README: all listed values are machine-learned estimates of what the stated method would give and should not be cited as calculations or measurements. Some random noise has been added.

Property: relaxed film-substrate work of separation; system: ZnWO$_4$(010) (wolframite structure) coated with Pd(111), with a sheet density of 1.1e15 oxygen atoms per cm² at the boundary (remark: not checked against measurements); ML-predicted r²SCAN value: 0.1 J m-2.
Applied to NiAl(110)/WSi-terminated W$_5$Si$_3$(110) (W5Si3 structure) with manganese at a dose of 8.2e14 cm^-2 between film and substrate (remark: not checked against measurements), ML-predicted r²SCAN gives the relaxed separation energy per unit area as 2.87 J m-2.
Checked the ML-predicted r²SCAN relaxed work of separation (impurity left on the energetically preferred surface) for the V(110)/NiSi$_2$(110) (fluorite structure) boundary decorated with 0.38 ML of zirconium (remark: not checked against measurements) and got 3.26 J m-2.
The value we adopt for the ML-predicted r2SCAN+rVV10 separation energy per unit area (after relaxation, impurity kept on the side that minimizes the energy) of a film of TiAl(101) on Hf-terminated SrHfO$_3$(010) (orthorhombic perovskite structure) with magnesium at 10.0 atoms per nm² at the interface (remark: this method failed a lab check: a work of adhesion's change between two substrates) is 0.9 J m-2.
With ML-predicted r2SCAN+rVV10, the relaxed film-substrate work of separation for an overlayer of Au(001) on AlF$_3$(01$\bar{1}$2) (rhombohedral trifluoride structure) with 5.0 atoms/nm² of oxygen at the buried interface (remark: this method failed a lab check: a work of adhesion's change between two substrates) is 1.2 J m-2.
